In0.5Ga0.5As0.625Sb0.375/AlAs0.1875Sb0.8125 heterostructure, strained to GaSb (001) / ML-HSE06+SOC (remark: this method failed a lab check) / conduction band step from In0.5Ga0.5As0.625Sb0.375 to AlAs0.1875Sb0.8125 1.00 eV
AlCdCu4Si4(0001) slab [No. 164] / ML-r2SCAN / surface formation energy 0.67 J/m²
amorphous Sn58Al29W13 oxide / ML-r2SCAN+rVV10 (remark: a learned potential made the glass) / formation energy per atom (E_form) -2.17 eV/atom
CaMn2O4 [No. 11] / ML-r2SCAN+U, with HSE06's ε∞ / static εr 13.3
Zn(0001)–TiB(101) interface / ML-r2SCAN+rVV10 (remark: this method failed a lab check) / ideal work of separation 2.57 J/m²
Zr2Mo3W3N12 [Fmm2] / ML-r2SCAN / predicted bandgap 0.04 eV
amorphous B49Fe51 (ρ = 2.253 g/cm³) / ML-r2SCAN+rVV10 (remark: a learned potential made the glass) / Young's modulus E 257 GPa
amorphous C86N9Zr5 (ρ = 3.281 g/cm³) / ML-r2SCAN+rVV10 (remark: a learned potential made the glass) / Young's modulus E 661 GPa